Calculated results with some random noise added

Calculations on interstitial Ta (Taᵢ) diffusion in rutile SnO₂ (q = +3) with approximate DFT-r2SCAN (remark: At the lowest form or the saddle a carrier is only weakly bound, and spreads over much of the supercell) yield a (0 0 1) in-plane migration barrier of 2.32 eV. With approximate DFT-r2SCAN, we obtain for V_O-mediated Cl_O diffusion in θ-Al₂O₃ (q = +1) (remark: At the highest saddle the closed shell isn't the lowest electronic state) a migration barrier along [0 1 0] of 4.24 eV. Calculations on V_La-mediated Zr_La diffusion in hexagonal La₂O₃ (q = -2) with approximate DFT-r2SCAN yield a (0 0 1) in-plane migration barrier of 1.48 eV. Calculations on H migration by the interstitial mechanism in SiC (P63mc) (4H, charge -1) with approximate DFT-r2SCAN yield a (0 0 1) in-plane migration barrier of 2.71 eV. Calculations on interstitial Ca (Caᵢ) diffusion in zinc-blende ZnS (q = +2) with approximate DFT-r2SCAN yield a migration barrier for 3D percolation of 0.79 eV. With approximate DFT-r2SCAN, we obtain for interstitial Ca (Caᵢ) diffusion in rutile GeO₂ (q = +2) a migration barrier along [0 0 1] of 0.6 eV. With approximate DFT-r2SCAN, we obtain for interstitial S (Sᵢ) diffusion in zircon-type ZrSiO₄ (q = +2) a migration barrier along [0 0 1] of 1.82 eV. With approximate DFT-HSE06, we obtain for Hf migration by the vacancy mechanism in GaN (P63mc) (wurtzite, on Ga's site, paired with a vacancy of Ga, charge -2) a (0 0 1) in-plane migration barrier of 2.69 eV. With approximate DFT-HSE06, we obtain for interstitial In (Inᵢ) diffusion in rhombohedral YOF (q = +1) a (0 0 1) in-plane migration barrier of 1.63 eV. With approximate DFT-HSE06, we obtain for V_O-mediated C_O diffusion in monoclinic ZrO₂ (q = 0) a migration barrier along [0 1 0] of 2.47 eV. Calculations on V_Mg-mediated In_Mg diffusion in rock-salt MgO (q = -1) with approximate DFT-r2SCAN yield a migration barrier for 3D percolation of 1.85 eV. Calculations on interstitial B (Bᵢ) diffusion in diamond-cubic Ge (q = +1) with approximate DFT-r2SCAN yield a migration barrier for 3D percolation of 0.4 eV. Calculations on interstitial Sn (Snᵢ) diffusion in zinc-blende GaSb (q = +2) with approximate DFT-r2SCAN yield a migration barrier for 3D percolation of 1.61 eV. Calculations on interstitial Na (Naᵢ) diffusion in rutile TiO₂ (q = +1) with approximate DFT-r2SCAN yield a migration barrier along [0 0 1] of 0.48 eV. Calculations on V_N-mediated O_N diffusion in zinc-blende BN (q = +2) with approximate DFT-r2SCAN (remark: The guest and the vacancy have formal charges of one sign, so they may repel, and be kept together only by the definition) yield a migration barrier for 3D percolation of 6.77 eV. With approximate DFT-r2SCAN, we obtain for interstitial Ag (Agᵢ) diffusion in ordered ferroelectric Hf₀.₅Zr₀.₅O₂ (q = +1) a migration barrier along [1 0 0] of 1.49 eV. Calculations on interstitial Ge (Geᵢ) diffusion in orthorhombic YF₃ (q = +4) with approximate DFT-r2SCAN yield a migration barrier along [0 1 0] of 1.75 eV. With approximate DFT-HSE06, we obtain for Co migration by the interstitial mechanism in BeO (P63mc) (wurtzite, charge 0, unpaired electrons: 1) a (0 0 1) in-plane migration barrier of 0.56 eV. Calculations on Ni migration by the interstitial mechanism in BAs (F-43m) (zinc-blende, charge 0) with approximate DFT-HSE06 yield a migration barrier for 3D percolation of 1.18 eV. Calculations on Al migration by the interstitial mechanism in HfO2 (Pca21) (polar orthorhombic, charge +3) with approximate DFT-r2SCAN (remark: 1 of the search's elastic bands or relaxations gave no result, which could hide a lower path) yield a migration barrier along [0 0 1] of 2.62 eV. With approximate DFT-r2SCAN, we obtain for interstitial As (Asᵢ) diffusion in α-quartz SiO₂ (q = +1, unpaired electrons: 2) (remark: The lowest form's or the saddle's largest moves, in the smaller cell and then in HSE06, add up to over 0.8 Å, so HSE06's value is less sure) a migration barrier along [0 0 1] of 0.08 eV.